melt-quenched amorphous 27.7Al₂O₃–26.2Ta₂O₅–46.2ZrO₂ (mol%); ML-r²SCAN+rVV10 (remark: a learned potential made the glass); energy of formation ΔEf -3.3 eV atom⁻¹
melt-quenched amorphous 56.3ZrO₂–14.9La₂O₃–28.7HfO₂ (mol%); ML-r²SCAN+rVV10 (remark: a learned potential made the glass); energy of formation ΔEf -3.7 eV atom⁻¹
amorphous Hf43Si40Zr17 oxide; ML-r²SCAN+rVV10 (remark: a learned potential made the glass); energy of formation ΔEf -3.4 eV atom⁻¹
melt-quenched amorphous Zr₂₀Te₆₅S₁₅; ML-r²SCAN+rVV10 (remark: a learned potential made the glass); energy of formation ΔEf -0.4 eV atom⁻¹
amorphous Al44C56 at 2.417 g/cm³; ML-r²SCAN+rVV10 (remark: a learned potential made the glass); energy of formation ΔEf 0.2 eV atom⁻¹
melt-quenched amorphous 30.9Nb₂O₅–37.4ZrO₂–17.9Lu₂O₃–13.8Y₂O₃ (mol%); ML-r²SCAN+rVV10 (remark: a learned potential made the glass); energy of formation ΔEf -3.4 eV atom⁻¹
amorphous Hf85Ti15 oxide; ML-r²SCAN+rVV10 (remark: a learned potential made the glass); energy of formation ΔEf -3.7 eV atom⁻¹
melt-quenched amorphous 33.1Nb₂O₅–50SiO₂–14In₂O₃–2.9GeO₂ (mol%); ML-r²SCAN+rVV10 (remark: a learned potential made the glass); energy of formation ΔEf -2.7 eV atom⁻¹
melt-quenched amorphous Al₆₀Zr₃₄H₆ (mass density 2.376 g cm⁻³); ML-r²SCAN+rVV10 (remark: a learned potential made the glass); energy of formation ΔEf -0.2 eV atom⁻¹
melt-quenched amorphous In₅₄Sb₁₅Se₂₃As₈; ML-r²SCAN+rVV10 (remark: a learned potential made the glass); energy of formation ΔEf -0.3 eV atom⁻¹
melt-quenched amorphous 33.6Ta₂O₅–50.7GeO₂–15.7Nb₂O₅ (mol%); ML-r²SCAN+rVV10 (remark: a learned potential made the glass); energy of formation ΔEf -2.6 eV atom⁻¹
melt-quenched amorphous Mg₃₀H₂₅N₄₅ (mass density 2.274 g cm⁻³); ML-r²SCAN+rVV10 (remark: a learned potential made the glass); energy of formation ΔEf -0.8 eV atom⁻¹
amorphous Fe46Y46Si3B5; ML-DFT-r2SCAN (remark: a learned potential made the glass); energy of formation ΔEf 0.1 eV atom⁻¹
melt-quenched amorphous Si₈₁H₁₄N₅ (mass density 2.339 g cm⁻³); ML-r²SCAN+rVV10 (remark: a learned potential made the glass); energy of formation ΔEf 0.2 eV atom⁻¹
a-W₇₅Ta₂₅; ML-DFT-r2SCAN (remark: a learned potential made the glass); energy of formation ΔEf 0.3 eV atom⁻¹
amorphous Ge44Ta7Se42S7; ML-r²SCAN+rVV10 (remark: a learned potential made the glass); energy of formation ΔEf -0.2 eV atom⁻¹
amorphous Fe68P15Zr14Co3; ML-DFT-r2SCAN (remark: a learned potential made the glass); energy of formation ΔEf -0.2 eV atom⁻¹
melt-quenched amorphous As₄₁S₄₃La₁₆; ML-r²SCAN+rVV10 (remark: a learned potential made the glass); energy of formation ΔEf -0.6 eV atom⁻¹
amorphous Ta39Se44Te17; ML-r²SCAN+rVV10 (remark: a learned potential made the glass); energy of formation ΔEf -0.6 eV atom⁻¹
amorphous Co41Fe30Ta18Ge11; ML-DFT-r2SCAN (remark: a learned potential made the glass); energy of formation ΔEf 0.0 eV atom⁻¹
melt-quenched amorphous Ge₃₅Si₄₀Se₂₅; ML-r²SCAN+rVV10 (remark: a learned potential made the glass); energy of formation ΔEf 0.0 eV atom⁻¹
melt-quenched amorphous 77.3SiO₂–15.3Bi₂O₃–7.4Ga₂O₃ (mol%); ML-r²SCAN+rVV10 (remark: a learned potential made the glass); energy of formation ΔEf -2.5 eV atom⁻¹
a-Ga₆₇In₂₉Si₄; ML-DFT-r2SCAN (remark: a learned potential made the glass); energy of formation ΔEf 0.1 eV atom⁻¹
melt-quenched amorphous Ge₅₄Sb₈Te₁₆S₂₂; ML-r²SCAN+rVV10 (remark: a learned potential made the glass); energy of formation ΔEf 0.0 eV atom⁻¹